# Approximate values from a learned model for materials that may not exist

ML-r2SCAN+rVV10 shifted to the HSE06 gap predicts that C2H10F7N2Ta (space group C2/c, No. 15) has a constringence of 74. ML-r2SCAN+rVV10 shifted to the HSE06 gap gives Cl6PbRb2Sr (space group P2_1/c, No. 14) a constringence of 31.8. ML-r2SCAN+U shifted to the HSE06 gap gives CoH5Sr (space group Ccce, No. 68) a constringence of 19.2. ML-r2SCAN shifted to the HSE06 gap gives KWO3F (space group P-3m1) a constringence of 33.8. ML-r2SCAN shifted to the HSE06 gap predicts that CaTaVO6 (space group P-31c) has a constringence of 12.5. ML-r2SCAN+rVV10 shifted to the HSE06 gap gives FrGaNa2S3 (space group Pmmn, No. 59) a constringence of 20.5. ML-r2SCAN+rVV10 shifted to the HSE06 gap gives Cl8Cs3K3Mg (space group R-3m, No. 166) a constringence of 48.7. ML-r2SCAN+rVV10 shifted to the HSE06 gap predicts that BaFeS3Sr (space group Cmcm, No. 63) has a constringence of 10.8. ML-r2SCAN shifted to the HSE06 gap + SOC predicts that Cs2F6RhTl (space group Fm-3m, No. 225) has a constringence of 35.6. ML-r2SCAN+U shifted to the HSE06 gap gives Ce2GaVO6 (space group P31c) a constringence of 23.1. ML-r2SCAN shifted to the HSE06 gap predicts that Ga2MoO6 (space group P321, No. 150) has a constringence of 14.6. ML-r2SCAN+rVV10 shifted to the HSE06 gap predicts that P20H15SO (space group P-1) has a constringence of 10.0. ML-r2SCAN shifted to the HSE06 gap gives Ca2F8HgSr (space group P2/m, No. 10) a constringence of 64. ML-r2SCAN+rVV10 shifted to the HSE06 gap gives C14H13Br2GaO2Se (space group P-1) a constringence of 17.6. ML-r2SCAN+rVV10 shifted to the HSE06 gap predicts that silyl chloride (SiH3Cl) (space group Cmc2_1, No. 36) has a constringence of 44.0. ML-r2SCAN shifted to the HSE06 gap + SOC predicts that Cs2UF8 (space group Fdd2) has a constringence of 35.7.